Provenance: each value below was estimated by a machine-learned model emulating the named method, and none was calculated or measured. Some random noise has been added.

For a defect pair in SiGe (F-43m) with Pt at a site normally held by Si next to the Ca_Si substitutional defect, estimated HSE06 gives the pair dissociation energy (energy needed to split the neutral pair into isolated neutral defects) as about 0.7 eV.
The interstitial trapping energy (energy before capture minus energy after, neutral charge states throughout) for the As3V complex in germanium with a single F interstitial attached, according to estimated HSE06, is about 1.9 eV.
The pair stabilization energy (energy saved by combining two neutral defects into a neutral complex) obtained with estimated HSE06 for Pt occupying one Ge site as a nearest neighbour of Nb on the Ge sublattice in SiGe, ordered as zinc blende (the real alloy is random) is about 1.65 eV.
With the estimated HSE06 functional, the total neutral-cluster binding energy for the SbPV complex in Ge works out to 2.6 eV.
Within estimated HSE06, the binding energy for germanium containing one F atom in an interstitial position and Ni at an interstitial site as nearest neighbours (remark: all defects neutral) comes to about 0.6 eV.
For the total binding energy (fully separated minus clustered, neutral charge states throughout) of a monovacancy with four Bi substituted in its first shell in germanium, estimated HSE06 yields 6.57 eV.
Checked the estimated HSE06 sequential binding energy (energy with which the preformed neutral cluster holds one further neutral interstitial) for S at an interstitial site trapped by a single Sn2V defect in germanium and got about 2.9 eV.
For an interstitial B atom bound to a single Te4V defect in silicon, the interstitial detachment energy (cost of moving the added interstitial far from the cluster, all species neutral) at the estimated HSE06 level of theory is about 0.87 eV.
System: substitutional Mg on the Ge site and the La-on-Ge substitution on neighbouring sites in SiGe, ordered as zinc blende (the real alloy is random); functional: estimated HSE06; binding energy (separated minus paired, all defects neutral): about 1.7 eV.
Applied to the Cr interstitial added to a vacancy whose nearest neighbours include one Sb in silicon, estimated HSE06 gives the interstitial detachment energy (cost of moving the added interstitial far from the cluster, all species neutral) as 2.72 eV.
Here the vacancy-dopant cluster binding energy (amount by which the neutral cluster lies below all its isolated neutral parts) for a monovacancy with one C and two Te substituted in its first shell in silicon is given by estimated HSE06 as about 6.5 eV.
The estimated HSE06 result for the attachment energy (one extra neutral interstitial joining a neutral cluster, positive if bound) of interstitial S trapped by the vacancy-dopant cluster Ga3V in germanium is 5.6 eV.
The estimated HSE06 number for the total association energy (energy released when the vacancy and all dopants come together, all species neutral) of a complex of one vacancy and one Te and three Mg on adjoining lattice sites in silicon is 7.1 eV.
